Neural-network predictions for known or invented materials (not simulated directly)

monoclinic Li3USn2S6 in C2/m (calculated at 300 K) was studied in ML-r²SCAN+rVV10, where its four-phonon share of heat-carrying phonon scattering in per cent equals 18.9.
tetragonal CsYCdTe3 in I4mm (calculated at 300 K) was studied in ML-r²SCAN+rVV10, where its four-phonon share of heat-carrying phonon scattering in per cent equals 12.6.
Within ML-r2SCAN, Sr16Tm3Al6Sb3O39 in Imma (at 300 K) is found to have a four-phonon share of heat-carrying phonon scattering in per cent of 14.1.
triclinic Pb(BrO3)4 in P-1 (calculated at 300 K) was studied in ML-r²SCAN+rVV10, where its four-phonon share of heat-carrying phonon scattering in per cent equals 19.3.
Within ML-r2SCAN, NaMo2(PO4)3 in R-3c (at 300 K) is found to have a four-phonon share of heat-carrying phonon scattering in per cent of 27.9.
tetragonal Sr3Zr2O7 in I4/mmm (calculated at 300 K) was studied in ML-r2SCAN, where its four-phonon share of heat-carrying phonon scattering in per cent equals 27.0.
Within ML-r2SCAN, orthorhombic Y2Se2Te in Cmcm (calculated at 300 K) is found to have a four-phonon share of heat-carrying phonon scattering in per cent of 15.1.
Within ML-r²SCAN+rVV10, monoclinic CrPTeSe3 in C2/m (calculated at 300 K) is found to have a four-phonon share of heat-carrying phonon scattering in per cent of 7.0.
tetragonal Ba2MnNbO6 in I4/mmm (calculated at 300 K) was studied in ML-r²SCAN+U, where its four-phonon share of heat-carrying phonon scattering in per cent equals 6.6.
Within ML-r²SCAN+U, trigonal TiPtN4O14 in P3m1 (calculated at 300 K) is found to have a four-phonon share of heat-carrying phonon scattering in per cent of 35.2.
GeAl2S4 in I-4 (at 300 K) was studied in ML-r2SCAN, where its four-phonon share of heat-carrying phonon scattering in per cent equals 10.5.
triclinic Pu2ZnNiO6 in P-1 (calculated at 300 K) was studied in ML-r²SCAN+U, where its four-phonon share of heat-carrying phonon scattering in per cent equals 7.3.